Surrogate-model predictions

- I-42d CaGeN2(001) on I-4 ZnGa2Se4(100): estimated r²SCAN+rVV10 separation work 1.95 J/m^2